ML WSe2/TiN(100) by ML-r2SCAN+rVV10 with HSE06 band edges (remark: this method failed a lab check) → electron injection barrier 0.20 eV
tetragonal Hf2Si(101)/cubic SrF2(111) interface by ML-r2SCAN+rVV10 with HSE06 band edges (remark: this method failed a lab check) → electron injection barrier 1.84 eV
Mg8Ni3Mn2O13 [Cm] by ML-r2SCAN+U (remark: without LO-TO splitting) → highest optical phonon frequency at Γ 597 cm^-1
Ge6Li13Zn4 [Im-3m], neutral zinc monovacancy, Zn-rich by ML-r2SCAN → formation energy E_f 1.07 eV
glassy Fe76Co15B9 by ML-r2SCAN (remark: a learned potential made the glass; the modulus is about 15% above a fully relaxed glass's) → modulus of elasticity in tension 156 GPa
Ge4Bi4PtSe7S6(100) surface [P213], from the bulk band edges by ML-r2SCAN → valence band maximum below the vacuum level 5.80 eV
La2Sn2Ge2Pt3 [R3m] by ML-r2SCAN → compression modulus 104 GPa
V3Ir on c-BN(001) by ML-r2SCAN → interface energy 3.70 J m⁻²
Al2O3-La2O3-ZrO2-SiO2 glass (molar ratio 25.2:23:38.5:13.3) by ML-r2SCAN (remark: a learned potential made the glass) → εs 17.1
Ge [Fd-3m], Ge migration by the interstitial mechanism, path: the easiest by ML-r2SCAN on a learned potential's paths → migration energy barrier 0.27 eV
amorphous Al64Te18Y18 oxide by ML-r2SCAN (remark: a learned potential made the glass) → estimated electronic gap counting tail states 3.43 eV
C3SiAs [Cmcm], (130) surface by ML-RPBE → E_ads(N) from RPBE 0.26 eV
V6W2Ti [P-6] by ML-r2SCAN → plasma energy ħω_p 3.67 eV
ML α-In2Se3 (octahedral In down)/PdTe2 by ML-r2SCAN+rVV10 → ideal work of separation (unrelaxed) 0.33 J m⁻²
In0.25Al0.6875Ga0.0625As/Al0.25Ga0.75As0.5625Sb0.4375 interface on GaAs(110) by ML-HSE06 + spin-orbit coupling (remark: this method failed a lab check) → Ev(first layer) - Ev(second layer) -0.76 eV
amorphous Al2O3 with a largely disordered ZnZr metal gate by ML-r2SCAN (remark: a learned potential made the glass) → work of separation W_sep without relaxation 3.12 J m⁻²